# A fitted model's guesses for real and hypothetical materials (not simulated directly)

We ran ML-r2SCAN meta-GGA on BaPtIn5 [No. 123] and found that its luminous transmittance of a 10 nm thick film is 24.1 %.

We ran ML-r2SCAN+rVV10 on CsKCu2H6 [No. 6] (T = 300 K) and found that its median MFP of heat-carrying phonons is 11.6 nm.

We ran ML-r2SCAN shifted to the HSE06 gap on BaAg2TeO6 [No. 14] and found that its predicted absorption edge offset above E_g is 0.077 eV.

We ran ML-r2SCAN+rVV10 shifted to the HSE06 gap on BaMgS2 [No. 166] and found that its refractive index n (λ → ∞) is 2.23.

We ran ML-r2SCAN meta-GGA on Ba3Ta7Zn2 [No. 166] and found that its imaginary permittivity ε″ at 633 nm is 19.5.

When Rb7Cu36Te22 [No. 225] is calculated with ML-r2SCAN+rVV10, the density is 6.66 g/cm³.

We ran ML-r2SCAN meta-GGA on Sr3BaMn2O5S2 [No. 119] and found that its electron mass m* in the basal (ab) plane is 0.97 m_e.

We ran ML-r2SCAN meta-GGA on BCdVO5 [No. 33] and found that its hole eff. mass (c direction) is 4.3 m_e.

When Hf2MnGa2Pd3 [No. 146] is calculated with ML-r2SCAN meta-GGA, the root-mean-square Fermi velocity is 2.73 ×10⁵ m/s.

We ran ML-r2SCAN meta-GGA on Sr5Zn2Ga3Ge5 [No. 194] and found that its reflectance at a wavelength of 650 nm is 45.9 %.

When RbHCl2 [No. 140] is calculated with ML-r2SCAN+rVV10 shifted to the HSE06 gap, the E_onset (direct absorption, α = 10/μm) is 7.65 eV.

When FeNi [No. 160] is calculated with ML-r2SCAN meta-GGA, the bare Drude plasma energy is 6.65 eV.